Properties predicted by machine learning for known or invented materials (not simulated directly)

## RbBaHgSb (F-43m), Hg on Ba's site
ML-r2SCAN with HSE06 band edges results
remark: further charges may be stable
(0/-) level relative to the valence band maximum: 0.37 eV

## tetragonal BaSe3 (P-421m), N(Se)
ML-HSE06 results
remark: further charges may be stable
(0/-) level relative to the valence band maximum: 1.15 eV